A fitted model's guesses for possibly hypothetical materials (not first-principles results):

Q: What does ML-r²SCAN give for CaLa2Ni8As (R-3m)?
A: The estimated energy band gap is 0.00 eV.

Q: What does ML-r²SCAN give for Mo5Si (Cmmm)?
A: The estimated energy band gap is 0.00 eV.

Q: What does ML-r²SCAN give for KTi6AgMo20S52 (P4mm)?
A: The estimated energy band gap is 0.00 eV.

Task: estimate the ML-r²SCAN+rVV10 result for SnTe3AsSe4 (P-6m2).
Answer: estimated energy band gap 0.00 eV

Task: estimate the ML-r²SCAN result for TmTa2Bi2 (R-3m) (remark: 4f levels left out).
Answer: estimated energy band gap 0.00 eV

Task: estimate the ML-r²SCAN result for CdCrO3 (Pmn21).
Answer: estimated energy band gap 0.14 eV

Q: What does ML-r²SCAN+U give for Hf2Ti3GeO12 (P-1)?
A: The estimated energy band gap is 3.34 eV.

Task: estimate the ML-r²SCAN result for Sr5Zr9Al2O12F28 (I-42m).
Answer: estimated energy band gap 5.17 eV

Q: What does ML-r²SCAN give for Y16GaNi7Ge8 (P-62m)?
A: The estimated energy band gap is 0.00 eV.

Task: estimate the ML-r²SCAN result for LaScO2S (P21/m).
Answer: estimated energy band gap 3.23 eV

Task: estimate the ML-r²SCAN+rVV10 result for CaSi2GeSe6 (P-31m).
Answer: estimated energy band gap 1.46 eV

Q: What does ML-r²SCAN give for EuAuAs2 (Pnma)?
A: The estimated energy band gap is 0.00 eV.

Q: What does ML-r²SCAN give for Sc5Si2N (P42/mmc)?
A: The estimated energy band gap is 0.00 eV.

Task: estimate the ML-r²SCAN+rVV10 result for LiAgInF5 (C2/c).
Answer: estimated energy band gap 2.48 eV

Task: estimate the ML-r²SCAN+U result for double perovskite Nd2CoMnO6 (remark: 4f levels left out).
Answer: estimated energy band gap 1.70 eV

Task: estimate the ML-r²SCAN result for BaPdAl4 (Pmma).
Answer: estimated energy band gap 0.00 eV